Surrogate-model predictions

Ag (110) covered by PtGe₂ (010); estimated r²SCAN+rVV10; interface separation energy 1.76 J/m^2
P63/mmc MgMoN2(10-12) on I-42d CdSnP2(100); estimated r²SCAN+rVV10; interface separation energy 1.11 J/m^2
P-6m2 WN(10-10) on P-3m1 Ba3MgNb2O9(01-11); estimated r²SCAN+rVV10 (remark: this method failed a lab check: work of separation); interface separation energy 1.64 J/m^2
KLuS₂ (0001) covered by Mo₂GaC (0001); estimated r²SCAN+rVV10 (remark: this method failed a lab check: work of separation); interface separation energy 0.38 J/m^2
ThN (100) covered by NiGe (011); estimated r²SCAN+rVV10; interface separation energy 2.08 J/m^2
NaCl (100) covered by NdOCl (001); estimated r²SCAN+rVV10; interface separation energy 0.47 J/m^2
Ti₂AlN (0001) covered by Nb₃Pt (110); estimated r²SCAN+rVV10; interface separation energy 4.95 J/m^2
ZnSnSb₂ (100) covered by WN (101̄0); estimated r²SCAN+rVV10 (remark: this method failed a lab check: work of separation); interface separation energy 0.44 J/m^2